Values estimated by a neural network (not first-principles results)

compound	symmetry	case	functional	remark	charge-state transition level (+1/0) referenced to the VBM [eV]
Mg2ZnSeS2	Cmc21	Ge on Zn's site	ML-r2SCAN with HSE06 band edges	further charges may be stable	1.71
Sc2Si2Te3Se3	P-31m	antisite scandium on the selenium sublattice	ML-r2SCAN+rVV10 with HSE06 band edges	further charges may be stable	1.12